Estimates for ideal, clean interfaces

Calculations on RbCaF₃(100) on BeO(10-10) with surrogate r2SCAN+rVV10 yield a work of separation of 1.29 J m-2.

Calculations on LaPt₂(111) on GeSe(100) with surrogate r2SCAN+rVV10 (remark: this method failed a lab check: work of separation) yield a work of separation of 1.73 J m-2.

With surrogate r2SCAN+rVV10, we obtain for CuBSe₂(103) on PbO(100) a work of separation of 0.31 J m-2.

Calculations on BaNb₇O₉(001) on SrHfO₃(010) with surrogate r2SCAN+rVV10 (remark: this method failed a lab check: work of separation) yield a work of separation of 2.65 J m-2.

With surrogate r2SCAN+rVV10, we obtain for Ti₂GaN(0001) on Cu₂ZnSnS₄(001) (remark: this method failed a lab check: work of separation) a work of separation of 3.88 J m-2.

Calculations on TaRu(101) on NbSe₂(0001) with surrogate r2SCAN+rVV10 yield a work of separation of 2.34 J m-2.

With surrogate r2SCAN+rVV10, we obtain for PbTi₃O₇(001) on BaO₂H₂(001) a work of separation of 1.58 J m-2.

Calculations on LiCl(100) on Cu₂ZnSnSe₄(001) with surrogate r2SCAN+rVV10 yield a work of separation of 0.34 J m-2.